Machine-learning estimates, not calculations

Crystal; Method; Interfacial work of separation [J/m²]
tantalum disilicide (0001) [P6₄22]/pentamolybdenum trisilicide (110) [I4/mcm]; surrogate r2SCAN+rVV10; 4.5